{"formula": "CsCuSe4", "sg": "P2_12_12_1", "xc": "ML-r2SCAN+rVV10", "CBM effective mass [m_e]": 0.95}